ML estimates for possibly hypothetical materials

We ran ML-DFT (r2SCAN) on Hf2MnSb (space group P21/m) and found that its estimated band gap is 0.0 eV.